Surrogate-model predictions

According to ML-estimated r2SCAN+rVV10, Fm-3m YB12(110) on Pm-3m Sc3InN(100) has a separation work of 3.62 J/m².

At the ML-estimated r2SCAN+rVV10 level, Pm-3m HoHg(110) on P-3m1 La2O3(0001) (remark: this method failed a lab check: work of separation) shows a separation work of 1.43 J/m².

According to ML-estimated r2SCAN+rVV10, I4/mcm Hf2Ge(112) on P42/mnm TiO2(101) (remark: this method failed a lab check: work of separation) has a separation work of 2.69 J/m².

At the ML-estimated r2SCAN+rVV10 level, orthorhombic WP2(111) on TaN(10-10) [P-6m2] shows a separation work of 1.89 J/m².

According to ML-estimated r2SCAN+rVV10, cubic GaAs(110) on cubic MgAl2O4(100) has a separation work of 1.87 J/m².

According to ML-estimated r2SCAN+rVV10, rhombohedral CuCrO2(1-102) on cubic TiCoSb(110) has a separation work of 1.44 J/m².

At the ML-estimated r2SCAN+rVV10 level, tetragonal Ti3Ge(101) on tetragonal Nb5Te4(100) shows a separation work of 2.05 J/m².

At the ML-estimated r2SCAN+rVV10 level, cubic Nb3Ge(100) on hexagonal YSi2(10-11) shows a separation work of 3.03 J/m².

At the ML-estimated r2SCAN+rVV10 level, cubic YIr2(110) on hexagonal TaSi2(10-10) shows a separation work of 4.94 J/m².

According to ML-estimated r2SCAN+rVV10, Zn(0001) on BN(0001) (layered boron nitride structure) (remark: this method failed its lab check) has an ideal work of separation (W_sep) of 0.3 J/m².

According to ML-estimated r2SCAN+rVV10, P63/mmc Zn(0001) on Pmn21 Ag3PSe4(010) (remark: this method failed a lab check: work of separation) has a separation work of 0.66 J/m².

According to ML-estimated r2SCAN+rVV10, P6/mmm CoSn(20-21) on P63/mmc Ti3AlC2(0001) has a separation work of 3.88 J/m².

According to ML-estimated r2SCAN+rVV10, hexagonal AuSn(0001) on cubic BAs(111)A (remark: this method failed a lab check: work of separation) has a separation work of 1.91 J/m².

According to ML-estimated r2SCAN+rVV10, cubic YbHg(110) on trigonal ZrTe2(0001) has a separation work of 1.21 J/m².

At the ML-estimated r2SCAN+rVV10 level, Fd-3m Y2Ti2O7(100) on P-31m CdAs2O6(10-10) shows a separation work of 1.73 J/m².

According to ML-estimated r2SCAN+rVV10, hexagonal ZrTe(10-10) on rhombohedral Ba2BiSbO6(11-20) (remark: this method failed a lab check: work of separation) has a separation work of 0.43 J/m².

According to ML-estimated r2SCAN+rVV10, cubic ZrN(100) on hexagonal Ti3Al(10-10) has a separation work of 2.75 J/m².

At the ML-estimated r2SCAN+rVV10 level, TiO2(101) [P4_2/mnm] on rhombohedral Cs2O(0001) shows a separation work of 0.47 J/m².

At the ML-estimated r2SCAN+rVV10 level, hexagonal Ti5Si3(0001) on hexagonal Li3As(0001) (remark: this method failed a lab check: work of separation) shows a separation work of 1.86 J/m².

According to ML-estimated r2SCAN+rVV10, Mg(0001) in contact with rock salt-structured KCl(110) (remark: this method failed a lab check: a work of adhesion's change between two substrates) has an ideal work of separation (W_sep) of 0.29 J/m².

At the ML-estimated r2SCAN+rVV10 level, cubic PtIn2(111) on cubic Si(100) (remark: this method failed a lab check: work of separation) shows a separation work of 1.77 J/m².

At the ML-estimated r2SCAN+rVV10 level, hexagonal MnSb(10-10) on cubic Ag(110) shows a separation work of 1.65 J/m².

At the ML-estimated r2SCAN+rVV10 level, rhombohedral YI3(0001) on cubic LiI(111) shows a separation work of 0.23 J/m².

At the ML-estimated r2SCAN+rVV10 level, AgMg(110) in contact with Si-terminated A15-structured V3Si(111) (remark: this method has passed no lab check, and failed one on pairs that react) shows an ideal work of separation (W_sep) of 2.27 J/m².